Surrogate-model predictions

According to estimated r2SCAN, Co substituting Si and migrating via a Si vacancy carrying total charge -1 in SiC (3C) has a rate-limiting migration barrier of 4.16 eV.